Learned estimates of DFT results for real and hypothetical materials

| Crystal | Space group | Functional | Result |
|---|---|---|---|
| MgBeSi2P4 | I-4 | ML-r2SCAN shifted to the HSE06 gap | estimated blueshift of the absorption onset from the bandgap 0.73 eV |
| WC(10-10) [P-6m2] on a LaPd3(100) [Pm-3m] substrate, fit 3 | - | ML-r2SCAN+rVV10 | V_CPD 0.8 eV |
| TiN(001) in contact with Pd2Si(11−21) | - | ML-r2SCAN+rVV10 | interlayer distance at the interface 2.0 Å |
| Zr3V3Si3Bi4 | Pnma | ML-r2SCAN meta-GGA | imaginary part of the interband dielectric function at 1.25 eV 28 |